Estimates, from a fitted model

ML-estimated band gap [eV]
AuAlTe<sub>2</sub> (I-42d, no. 122): 1.54
RbBaB<sub>5</sub>O<sub>9</sub>: 4.28
Cs<sub>0.92</sub>Fe<sub>0.08</sub>Ga<sub>2</sub>AgSe<sub>4</sub>: 1.77
BiSeCl (Pnma, no. 62): 1.56
GeInAsSe: 0.81
Ba<sub>3</sub>NdSe<sub>6</sub>Rh: 1.23
RbYZnSe<sub>3</sub>: 2.52
GaSb<sub>6</sub>O<sub>8</sub>: 2.69